Approximate values from a learned model for known or invented materials (not calculations):

With ML-r2SCAN+U, we obtain for C2H18MnN2O12S2 (P-1, No. 2) (evaluated at temperature T = 300 K) a lattice thermal conductivity κl in the absence of isotopic disorder of 1.58 W m⁻¹ K⁻¹.
With ML-DFT-r2SCAN, we obtain for Ta3ScO8F2 (Cm, No. 8) (evaluated at temperature T = 300 K) a lattice thermal conductivity κl in the absence of isotopic disorder of 4.7 W m⁻¹ K⁻¹.
Calculations on TiMgLaN3 (Pnma, No. 62) (evaluated at temperature T = 300 K) with ML-DFT-r2SCAN yield a lattice thermal conductivity κl in the absence of isotopic disorder of 6.3 W m⁻¹ K⁻¹.
Calculations on Al2CaS3 (C2/m, No. 12) (temperature: 300) with ML-r2SCAN+rVV10 yield a κL (avg., isotopically pure, 300 K, r2SCAN-BTE) of 6.0 W m⁻¹ K⁻¹.
With ML-r2SCAN+rVV10, we obtain for La4Ac6H6Se5S5F4 (P-3m1, No. 164) a κL (avg., isotopically pure, 300 K, r2SCAN-BTE) of 3.4 W m⁻¹ K⁻¹.
Calculations on Bi2Sr2Te5 (P-3m1, No. 164) with ML-r2SCAN+rVV10 yield a κL (avg., isotopically pure, 300 K, r2SCAN-BTE) of 1.71 W m⁻¹ K⁻¹.
Calculations on Ag2ZnGeTeS3 (Cm) with ML-DFT-r2SCAN yield a κL (avg., isotopically pure, 300 K, r2SCAN-BTE) of 0.88 W m⁻¹ K⁻¹.
With ML-DFT-r2SCAN, we obtain for Ca2AsN3 (Cmc21) a κL (avg., isotopically pure, 300 K, r2SCAN-BTE) of 10.0 W m⁻¹ K⁻¹.
With ML-DFT-r2SCAN, we obtain for BiSr2O2(PO4) (Pnma) (at 300 K) a lattice thermal conductivity κl in the absence of isotopic disorder of 1.61 W m⁻¹ K⁻¹.
Calculations on Al3Sr3Ge2SbO14 (P321, No. 150) (evaluated at temperature T = 300 K) with ML-DFT-r2SCAN yield a lattice thermal conductivity κl in the absence of isotopic disorder of 2.54 W m⁻¹ K⁻¹.
Calculations on ZnAg2SiSeS3 (Cm, No. 8) (evaluated at temperature T = 300 K) with ML-DFT-r2SCAN yield a lattice thermal conductivity κl in the absence of isotopic disorder of 0.89 W m⁻¹ K⁻¹.
Calculations on Mn(SeO3)2 (manganese(IV) selenite) (P2_1/c, No. 14) (evaluated at temperature T = 300 K) with ML-r2SCAN+rVV10 yield a lattice thermal conductivity κl in the absence of isotopic disorder of 12.4 W m⁻¹ K⁻¹.
Calculations on Sn2Cs2S3 (P6_3/mmc, No. 194) with ML-r2SCAN+rVV10 yield a κL (avg., isotopically pure, 300 K, r2SCAN-BTE) of 0.82 W m⁻¹ K⁻¹.
With ML-r2SCAN+rVV10, we obtain for La2Ba2Se5 (Cmce, No. 64) (evaluated at temperature T = 300 K) a lattice thermal conductivity κl in the absence of isotopic disorder of 1.27 W m⁻¹ K⁻¹.
Calculations on SnCa4As4 (P-43n, No. 218) (evaluated at temperature T = 300 K) with ML-r2SCAN+rVV10 yield a lattice thermal conductivity κl in the absence of isotopic disorder of 1.68 W m⁻¹ K⁻¹.
With ML-DFT-r2SCAN, we obtain for Na2RbP (Pmmn, No. 59) (temperature: 300) a κL (avg., isotopically pure, 300 K, r2SCAN-BTE) of 1.14 W m⁻¹ K⁻¹.
Calculations on W2Pr2O9 (P2_1/c, No. 14) (evaluated at temperature T = 300 K) with ML-DFT-r2SCAN yield a lattice thermal conductivity κl in the absence of isotopic disorder of 2.07 W m⁻¹ K⁻¹.
Calculations on MgSeF6 (P2_1/c, No. 14) (evaluated at temperature T = 300 K) with ML-DFT-r2SCAN yield a lattice thermal conductivity κl in the absence of isotopic disorder of 3.00 W m⁻¹ K⁻¹.
Calculations on In7ZnAlGeC9N22 (Pc, No. 7) (temperature: 300) with ML-DFT-r2SCAN yield a κL (avg., isotopically pure, 300 K, r2SCAN-BTE) of 3.19 W m⁻¹ K⁻¹.
Calculations on AlNbO4 (aluminum niobate) (C2/c, No. 15) (evaluated at temperature T = 300 K) with ML-DFT-r2SCAN yield a lattice thermal conductivity κl in the absence of isotopic disorder of 8.5 W m⁻¹ K⁻¹.
With ML-DFT-r2SCAN, we obtain for Ac2LiCsO4 (Cmcm, No. 63) (temperature: 300) a κL (avg., isotopically pure, 300 K, r2SCAN-BTE) of 2.24 W m⁻¹ K⁻¹.
With ML-DFT-r2SCAN, we obtain for In5La3O12 (Pm, No. 6) (evaluated at temperature T = 300 K) a lattice thermal conductivity κl in the absence of isotopic disorder of 3.9 W m⁻¹ K⁻¹.
With ML-r2SCAN+rVV10, we obtain for Zn4Se3Te (R3m, No. 160) a κL (avg., isotopically pure, 300 K, r2SCAN-BTE) of 12.2 W m⁻¹ K⁻¹.
Calculations on BaZn2O3 (I4/m) (at 300 K) with ML-DFT-r2SCAN yield a lattice thermal conductivity κl in the absence of isotopic disorder of 2.89 W m⁻¹ K⁻¹.
Calculations on Nb8RaO14 (Pbam, No. 55) (evaluated at temperature T = 300 K) with ML-DFT-r2SCAN yield a lattice thermal conductivity κl in the absence of isotopic disorder of 6.9 W m⁻¹ K⁻¹.
With ML-DFT-r2SCAN, we obtain for Sn4Cu4TlCs3Se12 (P4cc, No. 103) (temperature: 300) a κL (avg., isotopically pure, 300 K, r2SCAN-BTE) of 0.255 W m⁻¹ K⁻¹.
Calculations on TaCuCs2Se4 (Fddd, No. 70) (evaluated at temperature T = 300 K) with ML-r2SCAN+rVV10 yield a lattice thermal conductivity κl in the absence of isotopic disorder of 0.70 W m⁻¹ K⁻¹.
With ML-DFT-r2SCAN, we obtain for AgTbSe2 (I4_1md, No. 109) (evaluated at temperature T = 300 K) a lattice thermal conductivity κl in the absence of isotopic disorder of 0.99 W m⁻¹ K⁻¹.
Calculations on CdP2 (cadmium diphosphide) (P4_32_12, No. 96) with ML-DFT-r2SCAN yield a κL (avg., isotopically pure, 300 K, r2SCAN-BTE) of 8.6 W m⁻¹ K⁻¹.
Calculations on In2CuAsS4 (I-4) with ML-DFT-r2SCAN yield a κL (avg., isotopically pure, 300 K, r2SCAN-BTE) of 3.7 W m⁻¹ K⁻¹.
Calculations on AgGa7In7PSe15 (P-1, No. 2) (evaluated at temperature T = 300 K) with ML-r2SCAN+rVV10 yield a lattice thermal conductivity κl in the absence of isotopic disorder of 1.11 W m⁻¹ K⁻¹.
With ML-DFT-r2SCAN, we obtain for ErIr3S6 (R3) (temperature: 300) a κL (avg., isotopically pure, 300 K, r2SCAN-BTE) of 8.9 W m⁻¹ K⁻¹.